Estimates, from a fitted model

compound | ML-estimated band gap [electron-volts]
Ba0.9Sr0.1CeCuO3 = 2.42
Al0.14In0.86P = 1.71
P0.8As0.2RuS = 1.15
LiSc(ClO3)4 (space group P-1) = 6.57
TbGa3S6 = 2.73
Hg4SeBr6 = 2.61
Sr2SiSe4 = 2.94
Ca4Si2BBrN6 = 4.22
SnRbCl3 = 3.45
Ce0.94Pr0.06O2 = 3.15
Eu1.83Ta13.5Nb1.5O32 = 0.35
SnAs2Se3S3 = 1.69
SrTa0.5P0.5O4 = 4.45
Ge0.8Sn0.2O2 = 4.28
CsLiS = 3.73
SrIBr = 5.54